Output of a DFT surrogate for possibly hypothetical materials (not simulated directly):

crystal & symmetry & theory & hole effective mass m_h* in the (001) plane [m_e] \\
\hline
Tl4Gd3ScS8 & R-3m, rhombohedral & ML-r2SCAN+rVV10 & 0.53 \\
Zn4MgTe5 & P3m1, trigonal & ML-r2SCAN+rVV10 & 0.63 \\
Dy2VO4(AsO4) & I-4m2, tetragonal & ML-r2SCAN & 3.7 \\
K2HfCl4F2 & I4/mmm, tetragonal & ML-r2SCAN+rVV10 & 1.69 \\